Compound	Space group	Method	Remark	Minimum lattice thermal conductivity [W/(m K)]
Sb2HK2ClN2Se2	#14	ML-r2SCAN+rVV10	-	0.408
SrTh8Sb3As4	#191	ML-r2SCAN+rVV10	probably metallic, and in good metals electrons carry most of the heat	0.485